ML-HSE06+D3 gives triclinic La3B3H20 (P-1, no. 2) a predicted bandgap of 4.02 eV.

ML-DFT (r2SCAN) gives monoclinic Ga2Y4O9 (P21/c, no. 14) a static k value of 13.7.

ML-r2SCAN+rVV10 predicts that tetragonal BaTe2(100) on hexagonal MgTe(10-10) (remark: this method failed a lab check) has a W_sep of 0.58 J/m².

ML-r2SCAN+rVV10 gives orthorhombic MnAu2SiSe4 (Pmn21, no. 31) (remark: without LO-TO splitting) a top zone-centre optical mode of 431 cm^-1.

ML-r2SCAN+rVV10 with HSE06 band edges gives P213 PdGa(111) on P2/c InNbO4(010) (remark: this method failed a lab check) an n-SBH of 1.32 eV.

ML-r2SCAN+rVV10 gives the (010) triclinic Rh2OF4 surface (P-1, no. 2) an ionisation energy of 6.91 eV.

ML-HSE06+SOC predicts that the MgS0.4375Se0.4375Te0.125/HgSe heterojunction (substrate: GaSb(110)) (remark: this method failed a lab check) has a conduction band lineup (HgSe measured from MgS0.4375Se0.4375Te0.125) of -1.58 eV.

ML-DFT (r2SCAN) predicts that monoclinic Cs2SbF8 (C2/m, no. 12) has a predicted bandgap of 2.72 eV.

ML-DFT (r2SCAN) gives the (114) tetragonal AuTa3 surface (P4/mmm, no. 123) an E_vac − EF of 4.24 eV.

ML-DFT (r2SCAN) gives the (010) surface of Nb2Mo2O11 (Pmn21) an E_surf of 0.60 J/m².

ML-DFT (PBEsol) gives the (023) orthorhombic InY2O4Br surface (Cmcm, no. 63) an E_surf of 0.82 J/m².

ML-r2SCAN with HSE06's shift gives amorphous Ti50Al32Si18 oxynitride with 82% N (remark: a learned potential made the glass; this method failed a lab check) a predicted Tauc optical gap of 3.07 eV.